# Learned estimates of DFT results for real and hypothetical materials (not first-principles results)

We ran ML-r²SCAN with HSE06's shift on amorphous Al69Sc31 oxide (remark: a learned potential made the glass; this method failed a lab check) and found that its estimated Tauc gap is 5.85 eV. When barium zinc orthosilicate (BaZnSiO4) in Pnma is calculated with ML-DFT-r2SCAN, the formation energy is -2.76 eV per atom.